Rough figures, taken from calculations and perturbed at random

The (Mg_{Hf}–F_{O}) defect complex in monoclinic HfO2 [P21/c] was studied in approximate hybrid DFT (HSE06), where its association energy (F_{O}[+] + Mg_{Hf}[2−] ⇌ (F_{O}-Mg_{Hf})[−], positive if bound) equals 0.92 eV.

Interstitial Cr (Cr_{i}) diffusion in wurtzite AlN [P63mc] (q=+3, unpaired electrons: 3) was studied in approximate DFT (r2SCAN), where its Em in the (0 0 1) plane equals 2.52 eV.

Al on Hf's site next to La on Hf's site in HfZrO4 [Pc] (an ordered alloy) was studied in approximate hybrid DFT (HSE06) (remark: the host may rearrange around Al_Hf–La_Hf(+1); the host may rearrange around La_Hf(+1)), where its association energy (Al_{Hf}[0] + La_{Hf}[+] ⇌ (Al_{Hf}-La_{Hf})[+], positive if bound) equals 1.22 eV.